These calculated values have been blurred a little, so none is exact.

Here the Eb (Fermi energy at mid-gap, energy released on pairing) for the Ge-Si pair (Ge_In–Si_In) in cubic indium sesquioxide is given by approximate HSE06 as about -0.1 eV.
Our approximate r2SCAN estimate of the Eb ((Mg_Hf–Sn_Hf)²⁻ from Mg_Hf²⁻ + Sn_Hf⁰, energy released on pairing) for the Mg-Sn pair (Mg_Hf–Sn_Hf) in monoclinic hafnium dioxide is -0.1 eV.
Within the approximate r2SCAN approximation, the ΔG_seg at grain boundaries for Rh solute in Ir at 800 K takes the value about -0.02 eV.
The predicted migration barrier within the (1 0 0) plane for Zn migration by the interstitial mechanism in ZrO2 (P21/c, monoclinic, charge +2), using approximate HSE06, is 2.10 eV.
The Eb (Fermi energy at mid-gap, energy released on pairing) obtained with approximate HSE06 for the F-O pair (Fᵢ–Oᵢ) in germanium-I is 0.14 eV.
Next is GaAs/In0.125Ga0.875As on GaAs(110), where approximate HSE06 + SOC puts the valence band step from In₀.₁₂₅Ga₀.₈₇₅As to GaAs at -0.14 eV.
With exchange and correlation described by approximate r²SCAN (VASP, relaxed), the ΔΦBn for P for Ge in plane 3 (site 4, with 2 Ge and 2 Si as neighbours) at a contact of amorphous Ti0.50(Si,Ge)0.50 on Si0.5Ge0.5, sample 1 is about -0.66 eV.
